{"formula": "As in Cu at 450 K", "xc": "ML-r²SCAN", "Gibbs energy of GB segregation [eV]": -0.63}
{"formula": "Mo with Te in solid solution (850 K)", "xc": "ML-r²SCAN", "Gibbs energy of GB segregation [eV]": -1.32}